{"compound": "In₀.₈₇₅Al₀.₁₂₅P/AlAs₀.₅Sb₀.₅ heterojunction, coherently strained to (001)-oriented GaSb", "method": "ML-HSE06 + SOC", "predicted energy gap of AlAs₀.₅Sb₀.₅ [eV]": 1.32}
{"compound": "Np₇Ag₉Se₉O₄₂", "space_group": "P1̄", "method": "ML-r2SCAN", "lowest energy among non-FM spin configurations, referenced to FM [meV per magnetic atom]": -2}
{"compound": "Pb2SnSe3", "space_group": "Immm", "method": "ML-r2SCAN and r2SCAN+rVV10", "largest ωLO among the polar modes [cm^-1]": 150}
{"compound": "ZnCa₂S₃", "space_group": "Cmc2₁", "method": "ML-r2SCAN", "maximum phonon frequency [cm^-1]": 363}
{"compound": "Li₁₅Sn₄", "space_group": "I4̄3d", "method": "ML-r2SCAN", "unscreened Drude plasma energy [eV]": 1.78}
{"compound": "CsHBrCl", "space_group": "Ima2", "method": "ML-r2SCAN+rVV10 shifted to the HSE06 gap", "coefficient of direct absorption for 589 nm light [per μm]": 0.0}
{"compound": "Ba₄BeSn₃O₁₂", "space_group": "P4₂/mmc", "method": "ML-r2SCAN", "position of the reflectivity dip [nm]": 605}
{"compound": "Ca₂Al₂Ga₂Cu₅Pd₅", "space_group": "P1", "method": "ML-r2SCAN", "interband ε2 at 0.5 eV": 109}